These calculated values have been blurred a little, so none is exact.

For substitutional As on Ge site 2 of plane 2, with 4 Ge nearest neighbors, in sample 1 of an amorphous Ti₀.₅₀Ge₀.₅₀ contact to Ge, approximate HSE06 with spin–orbit coupling gives the change in electron barrier height (ΔΦ_B,n) as about -0.2 eV.
According to approximate HSE06, the association energy (neutral pair from neutral constituents, positive if bound) for B_Ga-Zn_Ga in zinc-blende GaAs equals -0.01 eV.
For Cl_S-Vac_Zn in sphalerite (ZnS) (remark: the host may rearrange around Cl_S–v_Zn(+1)), approximate r²SCAN gives the metastable (+/0) level relative to the valence band maximum as -0.08 eV.
Here the ΔE_c (Sb₂Te₂Se relative to PtSe₂) for a Sb₂Te₂Se/platinum diselenide van der Waals heterostructure is given by approximate r2SCAN+rVV10 with HSE06 band edges as about -0.8 eV.
Here the (+/0) level relative to the valence band maximum for Cl_C-Hᵢ in 4H-SiC (P6₃mc) is given by approximate r²SCAN as about 2.41 eV.
